junction between β-In0.25Ga1.75O3 and β-Al1.5In0.5O3 on β-AlGaO3(010) by an ML model of a dielectric-dependent hybrid with spin–orbit coupling (remark: this method failed a lab check) => barrier height for electrons going from β-In0.25Ga1.75O3 to β-Al1.5In0.5O3 1.1 eV
junction between K0.5Ag0.5TaO3 and K0.5Na0.5SbO3 on LaAl0.75Ga0.25O3(001) by an ML model of a dielectric-dependent hybrid with spin–orbit coupling (remark: this method failed a lab check) => barrier height for electrons going from K0.5Ag0.5TaO3 to K0.5Na0.5SbO3 -1.4 eV
junction between KNb0.25Sb0.75O3 and SrSnO3 on La0.5Y0.5Ga0.25Sc0.75O3(001) by an ML model of a dielectric-dependent hybrid with spin–orbit coupling (remark: this method failed a lab check) => barrier height for electrons going from KNb0.25Sb0.75O3 to SrSnO3 1.3 eV
junction between β-Al1.5Ga0.5O3 and β-Al0.5In0.25Ga1.25O3 on β-Ga2O3(001) by an ML model of a dielectric-dependent hybrid with spin–orbit coupling (remark: this method failed a lab check) => barrier height for electrons going from β-Al1.5Ga0.5O3 to β-Al0.5In0.25Ga1.25O3 -1.1 eV